Estimates for ideal, clean interfaces

[ML-estimated r²SCAN+rVV10] anti-ThCr2Si2-type Gd2BiO2(103)/tetragonal Ti2N(210) stack: work of interfacial separation = 2.7 J/m^2